A fitted model's guesses for real and hypothetical materials (not first-principles results).

Calculations on Rb3MoCl8 in I4/mmm with ML-r2SCAN+U yield an estimated band gap E<sub>g</sub> of 0.90 eV. With ML-r²SCAN, we obtain for InLu<sub>6</sub>Si<sub>2</sub> in No. 71 an incompressibility of 70 GPa. Calculations on Pd<sub>9</sub>MoNbTa in No. 38 with ML-r²SCAN yield an enthalpy of formation of -0.33 eV atom⁻¹. Calculations on a Br-on-Se substitution (BrSe) in GaSe in No. 194 with ML-r2SCAN+rVV10 with HSE06 band edges (remark: further charges may be stable) yield a trap level E<sub>t</sub> − E<sub>v</sub> (0/-1) of 1.35 eV. With ML-r²SCAN, we obtain for a dilute Cu solute in Pd in Fm-3m a solution energy relative to the elemental solute of -0.19 eV. With ML-r2SCAN+rVV10, we obtain for TiNa<sub>2</sub>S<sub>3</sub> in No. 12 (at 300 kelvin) an isotope-pure lattice thermal conductivity (LTC) of 1.96 W/(m K). With ML-r2SCAN+rVV10 with HSE06 band edges, we obtain for a vacant Ba site (VBa) in Al<sub>2</sub>BaTe<sub>4</sub> in No. 62 (remark: further charges may be stable) a trap level E<sub>t</sub> − E<sub>v</sub> (0/-1) of 0.33 eV. Calculations on amorphous Ge48Ni12Te21In19 with ML-r2SCAN+rVV10 (remark: a learned potential made the glass) yield a volumetric mass density of 5.97 g cm⁻³. With ML-r2SCAN with hybrid band edges, we obtain for amorphous Zn0.8Ti0.2O1.03N0.11 on monolayer MoS2 (remark: a learned potential made the glass; this method failed a lab check) an E<sub>c</sub>(Zn<sub>0.8</sub>Ti<sub>0.2</sub>O<sub>1.03</sub>N<sub>0.11</sub>) - E<sub>c</sub>(MoS<sub>2</sub>) of 1.10 eV. Calculations on HgCdTe<sub>2</sub>(001) [zincblende (100)] covered by AuI(001) with ML-r2SCAN+rVV10 with HSE06 band edges yield an E<sub>v</sub>(AuI) - E<sub>v</sub>(HgCdTe<sub>2</sub>) of -0.27 eV. Calculations on a neutral vacant Mg site (VMg) in BeMgHg<sub>2</sub>S<sub>4</sub> in No. 121 (μ_Mg at the Mg-rich limit) with ML-r²SCAN yield a ΔE<sub>f</sub> of 5.30 eV. With ML-r2SCAN+rVV10, we obtain for MgCaBaTe<sub>3</sub> in No. 63 an effective mass of a hole (m*<sub>h</sub>) of 0.71 m₀. Calculations on AlGe<sub>7</sub>Rh<sub>40</sub> in No. 5 with ML-r²SCAN yield a shear modulus of 113 GPa. With an ML model of a learned potential, we obtain for amorphous Si83Sc17 oxynitride with 19% N a volumetric mass density of 2.59 g cm⁻³. Calculations on the Ni_Ti + Ti_Ni antisite pair in Ni<sub>5</sub>Ti<sub>3</sub> in No. 72 (charge: 0) with ML-r²SCAN yield an energy required to interchange two atoms on nearby lattice sites of 1.16 eV. With ML-r2SCAN+rVV10 with HSE06 band edges, we obtain for the interface between Ta(110) and AlPO<sub>4</sub>(10−12) (berlinite type) an n-type Schottky barrier of 2.82 eV.